Estimated by a model fitted to DFT

Calculations on monoclinic ScNbO4(110) with an α-Th(100) overlayer with surrogate r2SCAN+rVV10 (remark: this method failed a lab check: work of separation) yield a work of separation per unit area of 1.65 J/m2.
Calculations on β-Ba2TiO4(010) with a hexagonal AlN(0001)A overlayer with surrogate r2SCAN+rVV10 yield a work of separation per unit area of 1.52 J/m2.
Calculations on I4/mcm Fe2B(101) on I4/mcm CuAl2(101) with surrogate r2SCAN+rVV10 yield a work of separation per unit area of 3.41 J/m2.
Calculations on sulvanite-type Cu3TaTe4(110) with a fcc Cu(110) overlayer with surrogate r2SCAN+rVV10 (remark: this method failed a lab check: work of separation) yield a work of separation per unit area of 1.09 J/m2.